Compound, Functional, Remark, Valence band offset ΔEv (positive if lower in the substrate) [eV]
Fdd2 TiP2S6(100) on P4/nmm BiOCl(001), ML-r²SCAN+rVV10 with HSE06 band edges, -, 1.24
rhombohedral Sb2Te3(0001)/fluorite CaF2(110) interface, ML-r²SCAN+rVV10 with HSE06 band edges, -, 4.20
trigonal Nd2O2Se(01-11)/trigonal CaCd2Sb2(0001) interface, ML-r²SCAN+rVV10 with HSE06 band edges, 4f levels left out, -1.87
Pa-3 RuSe2(100) on C2/m As2Te3(201), ML-r²SCAN+rVV10 with HSE06 band edges, -, -0.60
P-4m2 CdZnTe2(112) [zincblende (110)] on C2/m BaBi2O4(100), ML-r²SCAN+rVV10 with HSE06 band edges, -, 1.44
"Fm-3m KF(100) on R-3m NaLuS2(0001), fit 2", ML-r²SCAN+rVV10 with HSE06 band edges, -, -3.75
hexagonal InGaO3(0001)/cubic BaO(100) interface, ML-r²SCAN+rVV10 with HSE06 band edges, -, -3.23
"R-3m CdCl2(0001) on P-3m1 La2O2S(0001), fit 2", ML-r²SCAN+rVV10 with HSE06 band edges, -, -3.32